1. amorphous Si0.79Ti0.13Mg0.08O1.92: an ML model of a learned potential ρ 2.31 g cm⁻³